Surrogate-model predictions

formula  functional  remark  work of separation [J/m²]
Ba₄Sb₂O(101) [I4/mmm] covered by BaCO₃(001) [Pnma]  surrogate r2SCAN+rVV10  -  0.62
Pt(111)/B-terminated VB₂(0001) (aluminium diboride type) stack  surrogate r2SCAN+rVV10  this method has passed no lab check, and failed one on pairs that react  3.75
AlSb(111)A [F4̄3m] covered by Ag(110) [Fm3̄m]  surrogate r2SCAN+rVV10  this method failed a lab check: work of separation  1.28
I4/m Ti5Se4(100) on P4/mcc NbTe4(100)  surrogate r2SCAN+rVV10  -  0.63
Cs₂PtC₂(101̄0) [P3̄m1] covered by ZnSnF₆(011̄2) [R3̄]  surrogate r2SCAN+rVV10  -  0.72
BaAgP(101̄0) [P6₃/mmc] covered by MnGa(001) [P4/mmm]  surrogate r2SCAN+rVV10  this method failed a lab check: work of separation  1.66
Fe₂B(101) [I4/mcm] covered by Mo₅Si₃(110) [I4/mcm]  surrogate r2SCAN+rVV10  -  4.62
BaAg₂(011) [Imma] covered by Ti₂InN(0001) [P6₃/mmc]  surrogate r2SCAN+rVV10  -  2.1
NbAu₂(101̄1) [P6/mmm] covered by YB₂(101̄1) [P6/mmm]  surrogate r2SCAN+rVV10  -  2.68
Pnma PtGe(001) on Fd-3m C(110)  surrogate r2SCAN+rVV10  this method failed a lab check: work of separation  2.88
Pm-3m LaPd3(111) on R-3m B6P(0001)  surrogate r2SCAN+rVV10  this method failed a lab check: work of separation  3.27
Hf₅Si₃(0001) [P6₃/mcm] covered by Yb(110) [Fm3̄m]  surrogate r2SCAN+rVV10  -  2.01
P-421c Pd4Se(001) on P4/nmm Ta2Se(001)  surrogate r2SCAN+rVV10  -  1.49
Ti(0001)/SrSnO₃(001) (orthorhombic perovskite type) stack  surrogate r2SCAN+rVV10  this method failed a lab check: a work of adhesion's change between two substrates  4.95
P-3m1 Ta2C(0001) on P-3m1 Nd2O2Se(0001)  surrogate r2SCAN+rVV10  this method failed a lab check: work of separation  2.11
CaO(100) [Fm3̄m] covered by Na(100) [Im3̄m]  surrogate r2SCAN+rVV10  this method failed a lab check: work of separation  0.28